Machine-learning estimates, not calculations

1. NbIr3(110)/ErMg(110) stack: ML-r2SCAN+rVV10 work of separation 4.9 J m-2
2. NaLuS2(0001)/CaO(100) stack: ML-r2SCAN+rVV10 work of separation 0.6 J m-2
3. Fd-3m TiW(100) [bcc (100)] on Fm-3m CaS(100): ML-r2SCAN+rVV10 (remark: this method failed a lab check: work of separation) work of separation 1.1 J m-2
4. PbWO4(101) (scheelite structure) with a Nb(110) overlayer: ML-r2SCAN+rVV10 (remark: this method failed a lab check: a work of adhesion's change between two substrates) work of separation 1.1 J m-2
5. Fm-3m CeO2(110) on R-3m SrCN2(01-12): ML-r2SCAN+rVV10 work of separation 1.4 J m-2
6. Au(100)/Gd2BiO2(101) stack: ML-r2SCAN+rVV10 work of separation 1.4 J m-2
7. CdZnTe2(001) [zincblende (100)]/BaS(100) stack: ML-r2SCAN+rVV10 work of separation 0.7 J m-2
8. P21/m ZrTe3(001) on Pnma SrRuO3(010): ML-r2SCAN+rVV10 work of separation 0.9 J m-2
9. Cu2CdSnTe4(001)/SrSe(100) stack: ML-r2SCAN+rVV10 work of separation 0.5 J m-2
10. Lu(10-10)/LiF(100) stack: ML-r2SCAN+rVV10 (remark: this method failed a lab check: work of separation) work of separation 0.7 J m-2
11. RuB2(100)/ZrTe2(0001) stack: ML-r2SCAN+rVV10 work of separation 0.9 J m-2
12. P6/mmm LaGa2(0001) on R-3 SbI3(0001): ML-r2SCAN+rVV10 (remark: this method failed a lab check: work of separation) work of separation 2.2 J m-2